ML-RPBE gives a (11-20)-oriented surface of hexagonal Sc2RuZn3 in P63/mmc an E_ads(O) from RPBE of -1.99 eV.